Surrogate-model predictions for real and hypothetical materials

an ML model of a learned potential run on amorphous As38S8Ga54 finished: density = 4.68 g/cm³
ML-hybrid DFT (HSE06) run on NaBe4AsO7 in P6_3mc finished: electronic permittivity = 3.04
ML-HSE06 with spin–orbit coupling run on interface of InxGa1−xAs (x = 0.625) with InAs, coherently strained to (001)-oriented InP (remark: this method failed a lab check) finished: electron barrier from the first layer into the second = -0.10 eV
ML-RPBE run on Ba2RhPt in Amm2, (100) surface finished: adsorption energy of H by RPBE = -0.53 eV